Estimated by a model fitted to DFT

Formula  Theory  Remark  Work of separation [J/m²]
Ag5SbS4(110) (Cmc2_1) deposited on KInTe2(100) (I4/mcm)  surrogate r2SCAN+rVV10  -  0.75
ThRh3(100) (Pm-3m) deposited on indium oxyfluoride (101) (Fddd)  surrogate r2SCAN+rVV10  this method failed a lab check: work of separation  2.06
Ba3P14(010) (P2_1/c) deposited on tin dioxide (100) (P4_2/mnm)  surrogate r2SCAN+rVV10  -  0.88
SrSn(010) (Cmcm) deposited on iridium oxide (100) (P4_2/mnm)  surrogate r2SCAN+rVV10  -  2.39
zirconium monotelluride (10-10) (P-6m2) deposited on strontium nitride iodide (10-14) (R-3m)  surrogate r2SCAN+rVV10  this method failed a lab check: work of separation  0.43
beryllium selenide (111)A (F-43m) deposited on Ge4As2Te7(0001) (R-3m)  surrogate r2SCAN+rVV10  -  0.29
P63/mcm Zr5Al3C(0001) on R-3m RbHoSe2(0001)  surrogate r2SCAN+rVV10  this method failed a lab check: work of separation  0.88
yttrium phosphide (100) (Fm-3m) deposited on MgPd(110) (Pm-3m)  surrogate r2SCAN+rVV10  -  1.45
LiGa(100) (Fd-3m) deposited on molybdenum(100) (Im-3m)  surrogate r2SCAN+rVV10  -  3.8
yttrium orthovanadate (110) (I4_1/amd) deposited on lanthanum aluminate (11-20) (R-3c)  surrogate r2SCAN+rVV10  -  1.82
R-3m MoB2(10-14) on Pnma BaCu2S2(001)  surrogate r2SCAN+rVV10  this method failed a lab check: work of separation  2.5
Ru2Si(100) (Pnma) deposited on tantalum nitride (10-10) (P-6m2)  surrogate r2SCAN+rVV10  -  3.09
magnesium(0001) (P6_3/mmc) deposited on Ba2Bi2O5(011) (P2_1/c)  surrogate r2SCAN+rVV10  this method failed a lab check: work of separation  0.77
yttrium dihydride (111) (Fm-3m) deposited on lanthanum oxyselenide (0001) (P-3m1)  surrogate r2SCAN+rVV10  this method failed a lab check: work of separation  0.81
ruthenium aluminide (110)–Si-terminated cobalt monosilicide (111) (FeSi type) interface  surrogate r2SCAN+rVV10  this method has passed no lab check, and failed one on pairs that react  3.97
barium titanate (100) (P4mm) deposited on Ca2PI(10-14) (R-3m)  surrogate r2SCAN+rVV10  -  1.03
zinc germanium arsenide (101) (I-42d) deposited on zinc germanium nitride (010) (Pna2_1)  surrogate r2SCAN+rVV10  -  0.69
Nb2Se(001) (C2/m) deposited on tungsten(100) (Pm-3n)  surrogate r2SCAN+rVV10  -  2.8
lutetium oxide (110) (Ia-3) deposited on dysprosium oxide (110) (Ia-3)  surrogate r2SCAN+rVV10  -  2.88
P-6m2 NbN(10-10) on Pnma GeSe(100)  surrogate r2SCAN+rVV10  this method failed a lab check: work of separation  0.63
LaCuO3(11-20) (R-3c) deposited on zinc(0001) (P6_3/mmc)  surrogate r2SCAN+rVV10  -  1.83
lithium antimonide (111) (Fm-3m) deposited on cobalt(II) fluoride (100) (P4_2/mnm)  surrogate r2SCAN+rVV10  -  1.19
zinc oxide (11-20) (P6_3mc) deposited on strontium tungstate (001) (I4_1/a)  surrogate r2SCAN+rVV10  -  1.28
P31c Si3N4(10-10) on Fm-3m LiBr(110)  surrogate r2SCAN+rVV10  -  1.29
lithium(110) (Im-3m) deposited on tin tungstate (010) (Pnna)  surrogate r2SCAN+rVV10  this method failed a lab check: work of separation  2.07
dimolybdenum nitride (001) (I4_1/amd) deposited on uranium trioxide (100) (Pm-3m)  surrogate r2SCAN+rVV10  this method failed a lab check: work of separation  2.57
Fm-3m NaI(100) on 6H SiC(0001)B  surrogate r2SCAN+rVV10  -  0.65
P63/mmc C(0001) on Fm-3m Pt(111)  surrogate r2SCAN+rVV10  -  0.66
titanium(0001)–strontium molybdate(IV) (110) (cubic perovskite type) interface  surrogate r2SCAN+rVV10  this method has passed no lab check, and failed one on pairs that react  3.67
Pm-3m LaMg(100) on P212121 BaGeO3(001)  surrogate r2SCAN+rVV10  this method failed a lab check: work of separation  0.82
yttrium fluoride (010) (Pnma) deposited on strontium hydride bromide (001) (P4/nmm)  surrogate r2SCAN+rVV10  -  0.32
tin(100) (I4_1/amd) deposited on cesium bromide (110) (Pm-3m)  surrogate r2SCAN+rVV10  this method failed a lab check: work of separation  0.29